Machine-learning estimates for materials that may not exist

Task: estimate the ML-r²SCAN+rVV10 result for trigonal strontium perrhenate in P-3m1 (remark: without LO-TO splitting).
Answer: highest-frequency Γ mode without LO–TO splitting 1035 1/cm

Q: What does ML-r²SCAN give for orthorhombic La2Sc4Ag5Au in Cccm?
A: The shear modulus μ is 23.8 GPa.